# Output of a DFT surrogate for possibly hypothetical materials

BrFeO3Sr2 (space group P4/nmm) | ML-hybrid DFT (HSE06) | ε∞ 4.0
CsO5PaSr2 (space group Immm) | ML-DFT (r2SCAN) (remark: without LO-TO splitting) | highest phonon wavenumber at q = 0 (without LO–TO splitting) 655 cm^-1
tetragonal BiOF(001) covered by trigonal La2O2S(0001) | ML-r2SCAN+rVV10 (remark: this method failed a lab check) | interfacial work of separation 0.8 J/m²
Sr2LaTaO6 (space group C2/m) | ML-hybrid DFT (HSE06) | ε∞ 3.9
hexagonal WS2(0001)/tetragonal Ca4As2O(001) junction | ML-r2SCAN+rVV10 with HSE06 band edges | barrier height for holes going from WS2 to Ca4As2O -0.8 eV
La2VCuSnS6 (space group P-1), (201) surface, from the bulk band edges | ML-hybrid DFT (HSE06) | ionization potential (IP) 5.4 eV
amorphous Al53Si28Co10Ba9 oxide | ML-r2SCAN with HSE06's shift (remark: a learned potential made the glass; this method failed a lab check) | estimated optical band gap (Tauc) 4.9 eV
cubic K2Se(111) covered by rhombohedral SrSn2As2(0001) | ML-r2SCAN+rVV10 (remark: this method failed a lab check) | interfacial work of separation 0.3 J/m²
1L antimonene supported on Mg(0001) | ML-r2SCAN+rVV10 with HSE06 band edges (remark: this method failed a lab check) | Schottky barrier to the conduction band 0.7 eV
DyPdZn2 (space group Pbcm) | ML-DFT (r2SCAN) | heat of formation -0.7 eV/atom
amorphous Ga6Ge10Te49Se35 | ML-r2SCAN+rVV10 (remark: a learned potential made the glass) | ΔE_form -0.1 eV/atom
a-Si0.4Al0.35Y0.25O0.85N0.57 | ML-DFT (r2SCAN) (remark: a learned potential made the glass) | energy of formation per atom -2.4 eV/atom
Ti3Fe4As4 (space group Pm), (320) surface | ML-DFT (r2SCAN) | electron work function 4.2 eV
K2P2S7Sm (space group C2), (20-1) face, from the bulk band edges | ML-r2SCAN+rVV10 (remark: 4f levels left out) | ionization potential (IP) 5.4 eV
a-B2O3-HfO2-TiO2 (30.7 mol% B2O3 and 23.5 mol% TiO2, balance HfO2) | ML-r2SCAN+rVV10 (remark: a learned potential made the glass) | material density 5.3 g/cc
O7PdS2Se (space group P-1) | ML-r2SCAN+rVV10 | heat of formation -1.1 eV/atom